Estimated by a model fitted to DFT

## Cmcm ZrSi2(021) on P-6m2 MoP(0001)
ML-predicted r²SCAN+rVV10 results
work of separation per unit area: 4.3 J/m2

## HgCdO2 (11-1) [C2/m] deposited on HfO2 (10-1) [P21/c]
ML-predicted r²SCAN+rVV10 results
work of separation per unit area: 1.4 J/m2

## SnSe (010) [Cmcm] deposited on Ag2O (100) [Pn-3m]
ML-predicted r²SCAN+rVV10 results
work of separation per unit area: 1.4 J/m2

## NiGe (001) [Pnma] deposited on Sb2Te3 (0001) [R-3m]
ML-predicted r²SCAN+rVV10 results
remark: this method failed a lab check: work of separation
work of separation per unit area: 0.6 J/m2

## Li (110)/rhenium trioxide-structured ReO3 (110)
ML-predicted r²SCAN+rVV10 results
remark: this method has passed no lab check, and failed one on pairs that react
interface separation energy: 2.5 J/m2

## Co2Al9 (001) [P21/c] deposited on TaP (101) [I41md]
ML-predicted r²SCAN+rVV10 results
work of separation per unit area: 3.2 J/m2

## Pm-3m VRh3(100) on Fm-3m LaBi(100)
ML-predicted r²SCAN+rVV10 results
work of separation per unit area: 2.4 J/m2

## BaTiF6 (01-12) [R-3m] deposited on C (100) [Fd-3m]
ML-predicted r²SCAN+rVV10 results
work of separation per unit area: 0.4 J/m2

## PdCoO2 (0001) [R-3m] deposited on Pt (110) [Fm-3m]
ML-predicted r²SCAN+rVV10 results
work of separation per unit area: 4.3 J/m2

## TiAlN2 (001) [P4/mmm] [rock salt (100)] deposited on Bi (0001) [R-3m]
ML-predicted r²SCAN+rVV10 results
work of separation per unit area: 1 J/m2

## Cu (111)/MnP-structured PdSi (011)
ML-predicted r²SCAN+rVV10 results
remark: this method has passed no lab check, and failed one on pairs that react
interface separation energy: 2.8 J/m2

## CoGa (110) [Pm-3m] deposited on Th2N2Te (101) [I4/mmm]
ML-predicted r²SCAN+rVV10 results
remark: this method failed a lab check: work of separation
work of separation per unit area: 1.2 J/m2

## TmIn3 (110) [Pm-3m] deposited on Co2Al9 (101) [P21/c]
ML-predicted r²SCAN+rVV10 results
work of separation per unit area: 2.3 J/m2

## MgPd (110) [Pm-3m] deposited on YP (100) [Fm-3m]
ML-predicted r²SCAN+rVV10 results
work of separation per unit area: 1.4 J/m2

## Ta2N (10-10) [P-31m] deposited on Ba2ZnBi2 (010) [Ibam]
ML-predicted r²SCAN+rVV10 results
remark: this method failed a lab check: work of separation
work of separation per unit area: 1.8 J/m2

## VRh3 (111) [Pm-3m] deposited on ScNi2 (111) [Fd-3m]
ML-predicted r²SCAN+rVV10 results
work of separation per unit area: 4.6 J/m2

## Rb2TeCl6 (111) [Fm-3m] deposited on CaI2 (0001) [P-3m1]
ML-predicted r²SCAN+rVV10 results
work of separation per unit area: 0.2 J/m2

## SrMg2As2 (0001) [P-3m1] deposited on GaP (100) [F-43m]
ML-predicted r²SCAN+rVV10 results
work of separation per unit area: 1.2 J/m2

## Pbam Ru5Si3(010) on Pm-3m SrMg(100)
ML-predicted r²SCAN+rVV10 results
work of separation per unit area: 3 J/m2

## Imm2 Cu2SnTe3(010) on P42/nmc HfO2(001)
ML-predicted r²SCAN+rVV10 results
remark: this method failed a lab check: work of separation
work of separation per unit area: 0.3 J/m2

## P4/mmm FePt(100) on Fddd Ag2SO4(111)
ML-predicted r²SCAN+rVV10 results
remark: this method failed a lab check: work of separation
work of separation per unit area: 1.4 J/m2

## MoSi2 (001) [I4/mmm] deposited on YH2 (111) [Fm-3m]
ML-predicted r²SCAN+rVV10 results
work of separation per unit area: 2.5 J/m2

## ZrSi2 (010) [Cmcm] deposited on ScNiSb (110) [F-43m]
ML-predicted r²SCAN+rVV10 results
remark: this method failed a lab check: work of separation
work of separation per unit area: 2.4 J/m2

## MgPd (111) [Pm-3m] deposited on Ta (110) [Im-3m]
ML-predicted r²SCAN+rVV10 results
work of separation per unit area: 3.5 J/m2